Estimates for ideal, clean interfaces

Q: What does surrogate r2SCAN+rVV10 give for R-3m YOF(0001) on R-3 NaBiO3(0001)?
A: The work of interfacial separation is 0.26 J/m².